Approximate values from a learned model for possibly hypothetical materials (not calculations)

Q: What does ML-r²SCAN give for Sr5Ru2O9Cl2 in P63/mmc, no. 194?
A: The vibrational Helmholtz free energy at 100 K is 50 meV atom⁻¹.

Q: What does ML-r²SCAN give for LaGaTi in P-62m?
A: The vibrational Helmholtz free energy at 100 K is 18 meV atom⁻¹.

Q: What does ML-r2SCAN+rVV10 give for Mn2TeSe in Pm, no. 6?
A: The vibrational Helmholtz free energy at 100 K is 17 meV atom⁻¹.

Task: estimate the ML-r²SCAN result for Gd2Ni2Sn in Immm, no. 71.
Answer: vibrational Helmholtz free energy at 100 K 14 meV atom⁻¹